Values estimated by a neural network for known or invented materials (not first-principles results).

According to ML-r2SCAN, Sc2TaP2Ir (F-43m, cubic) has a reflectance at 550 nm of 46.3 %.

According to ML-r2SCAN, PrRh2Sn4 (Pnma) has an opaque-surface solar absorptance α_sol of 45.9 %.

According to ML-r2SCAN+rVV10 shifted to the HSE06 gap, N17H14S (P-1) has an estimated E_onset − E_g of 0.082 eV.

At the ML-r2SCAN+U and HSE06 level, InCr(AcO3)2 (R-3, rhombohedral) shows an integrated intensity of the strongest infrared absorption band of 2252 km/mol.

At the ML-r2SCAN level, ordered ZnSiAs1.5P0.5 (C2, monoclinic) (calculated at 300 K) shows a percentage contribution of four-phonon processes to the scattering of heat-carrying phonons of 7.3.

At the ML-r2SCAN+rVV10 level, NbOBr3 (C2, monoclinic) (calculated at 300 K) shows a lattice thermal diffusivity (D_lat) of 1.77 mm²/s.

At the ML-r2SCAN level, Zn2TlGaO5 (P63/mmc, hexagonal) shows a stabilisation energy of the hole polaron of 225 meV.

At the ML-r2SCAN+rVV10 level, the Ta2Si(112)/hexagonal C(0001) interface shows a shortest distance across the interface of 2.36 Å.